Machine-learning estimates, not calculations

At the ML-HSE level, a H interstitial defect paired with an Y-for-Ga substitution (H_i–Y_Ga) in hexagonal GaN shows a binding energy (isolated defects minus complex) for (Y_Ga-H_i) (q = -1) from Y_Ga (q = 0) + H_i (q = -1) of 0.55 eV. At the ML-HSE level, a Si-for-Al substitution paired with a Si-for-Al substitution (Si_Al–Si_Al) in θ-Al2O3 shows a binding energy (isolated defects minus complex) for E_F = E_v + E_g/2 of -0.5 eV.